Approximate values from a learned model for real and hypothetical materials:

[ML-r2SCAN+U] Mg2V2CO3F9 (P21/c): mh = 31.4 m_0